Within ML-r2SCAN, amorphous Al75P21Ni4 oxide (remark: a learned potential made the glass) is found to have a static relative permittivity ε_r of 7.1.
Within ML-r2SCAN, a-Ga12Ge40Te48 (at.%) (remark: a learned potential made the glass) is found to have a static relative permittivity ε_r of 25.
a-In32Se68 (at.%) was studied in ML-r2SCAN (remark: a learned potential made the glass), where its static relative permittivity ε_r equals 18.
Within ML-r2SCAN, a-GeO2–SiO2 (51 mol% GeO2, 49 mol% SiO2) (remark: a learned potential made the glass) is found to have a static relative permittivity ε_r of 4.6.
Within ML-r2SCAN, a-Ba0.67Al0.33O0.83N0.22 (remark: a learned potential made the glass) is found to have a static relative permittivity ε_r of 17.
Within ML-r2SCAN, a-Hf0.53Sc0.47O1.09N0.45 (remark: a learned potential made the glass) is found to have a static relative permittivity ε_r of 23.
Within ML-r2SCAN, a-Ta19Ge9Te29Se43 (at.%) (remark: a learned potential made the glass) is found to have a static relative permittivity ε_r of 17.
Within ML-r2SCAN, amorphous Si93Ba7 oxynitride with 88% N (remark: a learned potential made the glass) is found to have a static relative permittivity ε_r of 9.
a-B0.75Al0.25O1.09N0.27 was studied in ML-r2SCAN (remark: a learned potential made the glass), where its static relative permittivity ε_r equals 4.9.
amorphous Ni61Si39 alloy (at.%, density 2.982 g/cm³) was studied in ML-r2SCAN (remark: a learned potential made the glass), where its static relative permittivity ε_r equals 17.
Within ML-r2SCAN, a-HfO2–TeO2 (73 mol% HfO2, 27 mol% TeO2) (remark: a learned potential made the glass) is found to have a static relative permittivity ε_r of 18.
Within ML-r2SCAN, a-TeO2–Nb2O5–Y2O3 (87.6 mol% TeO2, 10.1 mol% Nb2O5, 2.2 mol% Y2O3) (remark: a learned potential made the glass) is found to have a static relative permittivity ε_r of 25.
Within ML-r2SCAN, amorphous Zn56Hf40Se4 oxide (remark: a learned potential made the glass) is found to have a static relative permittivity ε_r of 16.
Within ML-r2SCAN, a-(Al2O3)0.638(HfO2)0.276(Ta2O5)0.086 (remark: a learned potential made the glass) is found to have a static relative permittivity ε_r of 11.
amorphous Nb76Ga24 oxide was studied in ML-r2SCAN (remark: a learned potential made the glass), where its static relative permittivity ε_r equals 18.
a-(ZnO)0.543(Al2O3)0.205(Ga2O3)0.119(SnO2)0.132 was studied in ML-r2SCAN (remark: a learned potential made the glass), where its static relative permittivity ε_r equals 11.